Machine-learning estimates, not calculations

Q: What does ML-HSE06 give for the first-neighbour pair formed by the Zn-on-Si substitution and a single B atom replacing Si in zinc-blende SiGe (F-43m) (an ordered alloy)?
A: The binding energy (positive if they attract) (B_Si(-1) + Zn_Si(0) + h⁺ → B_Si–Zn_Si(0)) is 0.17 eV.

Task: estimate the surrogate r2SCAN result for the Ni interstitial [+1] in hafnon, HfSiO4.
Answer: migration energy 0.45 eV

Task: estimate the estimated r2SCAN result for Zr_Ga–V_Ga pair carrying total charge +1 in GaSb (zinc-blende).
Answer: kinetic barrier to long-range diffusion 1.94 eV

Task: estimate the ML-predicted HSE06 result for a fluorine atom occupying an oxygen site paired with indium substituting for yttrium in cubic Y2O3 (Ia-3) (remark: shallow levels aren't counted).
Answer: E_C − ε(+1/-1) 0.96 eV